Predictions of a model fitted to DFT for known or invented materials (not calculations).

Crystal; Method; Interface dipole [eV]
hexagonal beryllium oxide (11-20)/monoclinic bismuth dioxide (111) interface; ML-r²SCAN+rVV10; 0.15
orthorhombic SRO (100)/rhombohedral ferric oxide (10-11) interface; ML-r²SCAN+rVV10; -0.68
monoclinic InGa3N4 (010) [wurtzite (11-20)]/hexagonal SrTa4O11 (10-12) interface; ML-r²SCAN+rVV10; -0.13
tetragonal niobium arsenide (101)/cubic barium stannate (100) interface, fit 2; ML-r²SCAN+rVV10; 0.62
tetragonal Nb5Se4 (110)/cubic lead sulfide (100) interface; ML-r²SCAN+rVV10; 0.16
Pnma CoB(001) on Ibam SiSe2(010); ML-r²SCAN+rVV10; 0.59
orthorhombic potassium trisulfide (100)/cubic gallium arsenide (110) interface; ML-r²SCAN+rVV10; -0.44
P-3m1 La2O3(0001) on I-4 Cu2ZnSnS4(100); ML-r²SCAN+rVV10; -0.93